* Pb3Ca3WO6(PO4)2 [P321, no. 150]: ML-r2SCAN meta-GGA (remark: without LO-TO splitting) highest-frequency Γ mode without LO–TO splitting 1079 1/cm
* Ca4Ti3O3(PO3)3(CO3) [P6_3, no. 173]: ML-r²SCAN+U (remark: without LO-TO splitting) highest-frequency Γ mode without LO–TO splitting 1266 1/cm
* Sr2CaFe3Sb3O15 [P21/m]: ML-PBEsol+U (remark: without LO-TO splitting) highest-frequency Γ mode without LO–TO splitting 767 1/cm
* SiGe2PPb [Pnma, no. 62]: ML-r2SCAN meta-GGA (remark: without LO-TO splitting) highest-frequency Γ mode without LO–TO splitting 459 1/cm
* BaYCuTe2S [Cmcm]: ML-r²SCAN+rVV10 (remark: without LO-TO splitting) highest-frequency Γ mode without LO–TO splitting 272 1/cm
* PaNb3Pb2O12 [P-4, no. 81]: ML-r2SCAN meta-GGA (remark: without LO-TO splitting) highest-frequency Γ mode without LO–TO splitting 848 1/cm
* C9H11IO3 [P-1, no. 2]: ML-r2SCAN meta-GGA (remark: without LO-TO splitting) highest-frequency Γ mode without LO–TO splitting 3190 1/cm
* Sn(AsO4)F [Pnma, no. 62]: ML-r2SCAN meta-GGA (remark: without LO-TO splitting) highest-frequency Γ mode without LO–TO splitting 981 1/cm
* LiZnAlO3 [P2_1/c, no. 14]: ML-PBE0 (remark: without LO-TO splitting) highest-frequency Γ mode without LO–TO splitting 821 1/cm
* Hf3Cu6Ni2 [I4/mcm]: ML-r2SCAN meta-GGA (remark: without LO-TO splitting) highest-frequency Γ mode without LO–TO splitting 277 1/cm
* Pr2SnSe5 [Pbam]: ML-r2SCAN meta-GGA (remark: without LO-TO splitting) highest-frequency Γ mode without LO–TO splitting 211 1/cm
* C4H4CuO6 [P2_12_12, no. 18]: ML-r²SCAN+rVV10 (remark: without LO-TO splitting) highest-frequency Γ mode without LO–TO splitting 3408 1/cm
* GdAlO3 [Pnma, no. 62]: ML-r2SCAN meta-GGA (remark: without LO-TO splitting) highest-frequency Γ mode without LO–TO splitting 738 1/cm
* Hg2SiF6 [P-3m1, no. 164]: ML-r²SCAN+rVV10 (remark: without LO-TO splitting) highest-frequency Γ mode without LO–TO splitting 766 1/cm
* Ca3MgBr8 [Ccc2]: ML-r²SCAN+rVV10 (remark: without LO-TO splitting) highest-frequency Γ mode without LO–TO splitting 271 1/cm
* YZnCuPd2 [P3m1, no. 156]: ML-r2SCAN meta-GGA (remark: without LO-TO splitting) highest-frequency Γ mode without LO–TO splitting 209 1/cm
* RaSnGe3O9 [P31m, no. 157]: ML-r2SCAN meta-GGA (remark: without LO-TO splitting) highest-frequency Γ mode without LO–TO splitting 861 1/cm
* MnGa15As15Se [R3m, no. 160]: ML-r2SCAN meta-GGA (remark: without LO-TO splitting) highest-frequency Γ mode without LO–TO splitting 278 1/cm
* double perovskite Ca2InNbO6: ML-r2SCAN meta-GGA (remark: without LO-TO splitting) highest-frequency Γ mode without LO–TO splitting 779 1/cm
* Li5NAt2 [Immm]: ML-r2SCAN meta-GGA (remark: without LO-TO splitting) highest-frequency Γ mode without LO–TO splitting 638 1/cm
* KCd4P3 [R-3m, no. 166]: ML-r2SCAN meta-GGA (remark: without LO-TO splitting) highest-frequency Γ mode without LO–TO splitting 278 1/cm
* BaRhF5 [P2_12_12_1, no. 19]: ML-r2SCAN meta-GGA (remark: without LO-TO splitting) highest-frequency Γ mode without LO–TO splitting 592 1/cm
* K2Ba5Nb8O26 [Immm, no. 71]: ML-r²SCANh (remark: without LO-TO splitting) highest-frequency Γ mode without LO–TO splitting 914 1/cm
* Ba2BiAlO6 [R-3m, no. 166]: ML-r2SCAN meta-GGA (remark: without LO-TO splitting) highest-frequency Γ mode without LO–TO splitting 714 1/cm
* K2LiAlF6 [Fm-3m]: ML-r2SCAN meta-GGA (remark: without LO-TO splitting) highest-frequency Γ mode without LO–TO splitting 591 1/cm
* HgNbSe3 [Cmcm, no. 63]: ML-r²SCAN+rVV10 (remark: without LO-TO splitting) highest-frequency Γ mode without LO–TO splitting 267 1/cm
* Li7BiSe2 [I4/mmm]: ML-r²SCAN+rVV10 (remark: without LO-TO splitting) highest-frequency Γ mode without LO–TO splitting 424 1/cm
* LaCa3N3 [R3c, no. 161]: ML-HSEsol (remark: without LO-TO splitting) highest-frequency Γ mode without LO–TO splitting 533 1/cm
* Rb2TaSbO6 [R-3m, no. 166]: ML-r2SCAN meta-GGA (remark: without LO-TO splitting) highest-frequency Γ mode without LO–TO splitting 839 1/cm
* NaCaCdAlS4 [P1]: ML-r2SCAN meta-GGA (remark: without LO-TO splitting) highest-frequency Γ mode without LO–TO splitting 453 1/cm
* Er2(C2Na4)(HVNa3)2·4H2O [P-1]: ML-r2SCAN meta-GGA (remark: without LO-TO splitting) highest-frequency Γ mode without LO–TO splitting 1856 1/cm
* Zn3BN3 [P4/mmm]: ML-r2SCAN meta-GGA (remark: without LO-TO splitting) highest-frequency Γ mode without LO–TO splitting 1731 1/cm